Surrogate-model predictions for possibly hypothetical materials (not calculations)

## AuAlS2 (P63/mmc)
ML-r2SCAN + SOC results
r2SCAN+SOC band gap: 1.74 eV

## Rh2SeSCl2 (Cm)
ML-r2SCAN + SOC results
r2SCAN+SOC band gap: 1.10 eV

## RaGa$_4$O$_7$ (No. 62)
ML-r2SCAN + SOC results
r2SCAN+SOC band gap: 3.44 eV

## HgSb(HPO$_4$)$_2$ (No. 2)
ML-r2SCAN + SOC results
r2SCAN+SOC band gap: 2.28 eV

## InBiV$_2$O$_8$ (No. 119)
ML-r2SCAN + SOC results
r2SCAN+SOC band gap: 2.79 eV

## K$_4$CdSb$_2$I$_{12}$ (No. 166)
ML-r2SCAN + SOC results
r2SCAN+SOC band gap: 1.74 eV

## ordered RhTeI$_{0.5}$Br$_{0.5}$ (No. 8)
ML-r2SCAN + SOC results
r2SCAN+SOC band gap: 0.54 eV

## CaZn$_7$Cd$_8$O$_{16}$ (No. 5)
ML-r2SCAN + SOC results
r2SCAN+SOC band gap: 0.64 eV

## CsInW$_2$O$_8$ (No. 164)
ML-r2SCAN + SOC results
r2SCAN+SOC band gap: 5.24 eV

## Fr$_3$LaSb$_2$O$_6$ (No. 164)
ML-r2SCAN + SOC results
r2SCAN+SOC band gap: 3.32 eV

## C$_{11}$H$_{11}$ClTc$_2$O$_6$Se (No. 2)
ML-r2SCAN + SOC results
r2SCAN+SOC band gap: 2.70 eV

## La$_2$PoO$_4$Se (No. 123)
ML-r2SCAN + SOC results
r2SCAN+SOC band gap: 1.23 eV

## C11H10ClPO2S (P-1)
ML-r2SCAN + SOC results
r2SCAN+SOC band gap: 3.41 eV

## CsKSnO$_3$ (No. 15)
ML-r2SCAN + SOC results
r2SCAN+SOC band gap: 2.90 eV

## Y$_2$SnS$_5$ (No. 63)
ML-r2SCAN + SOC results
r2SCAN+SOC band gap: 1.22 eV

## Rb3SCl (C2/m)
ML-r2SCAN + SOC results
r2SCAN+SOC band gap: 2.40 eV

## C26H32B2N2P2 (P-1)
ML-r2SCAN + SOC results
r2SCAN+SOC band gap: 4.06 eV

## PbB$_2$O$_4$ (No. 14)
ML-r2SCAN + SOC results
r2SCAN+SOC band gap: 3.82 eV

## SrAl$_2$SiS$_6$ (No. 15)
ML-r2SCAN + SOC results
r2SCAN+SOC band gap: 3.28 eV

## Ca5Sb3O12F (P63/m)
ML-r2SCAN + SOC results
r2SCAN+SOC band gap: 3.89 eV

## Cs$_2$NaTlBr$_4$ (No. 10)
ML-r2SCAN + SOC results
r2SCAN+SOC band gap: 3.56 eV

## NaPbF$_3$ (No. 161)
ML-r2SCAN + SOC results
r2SCAN+SOC band gap: 4.56 eV

## CsCd(NO$_3$)Br$_2$ (No. 4)
ML-r2SCAN + SOC results
r2SCAN+SOC band gap: 3.62 eV

## Rb2PO3H (P21/c)
ML-r2SCAN + SOC results
r2SCAN+SOC band gap: 5.71 eV

## Mo2O3(PO4)2 (Pnnm)
ML-r2SCAN + SOC results
r2SCAN+SOC band gap: 2.89 eV

## PCl$_5$ (No. 57)
ML-r2SCAN + SOC results
r2SCAN+SOC band gap: 2.86 eV

## CaHVO$_4$ (No. 1)
ML-r2SCAN + SOC results
r2SCAN+SOC band gap: 3.69 eV

## K$_2$Na$_4$Mg$_8$O$_{11}$ (No. 2)
ML-r2SCAN + SOC results
r2SCAN+SOC band gap: 3.57 eV

## ordered Si$_{0.5}$Ge$_{0.5}$SeS (No. 122)
ML-r2SCAN + SOC results
r2SCAN+SOC band gap: 2.14 eV

## C$_{10}$F$_{10}$Cl$_2$N$_6$O$_2$Zn (No. 11)
ML-r2SCAN + SOC results
r2SCAN+SOC band gap: 2.94 eV

## TiGe$_2$O$_6$ (No. 15)
ML-r2SCAN + SOC results
r2SCAN+SOC band gap: 3.90 eV

## ScWN$_3$ (No. 8)
ML-r2SCAN + SOC results
r2SCAN+SOC band gap: 1.51 eV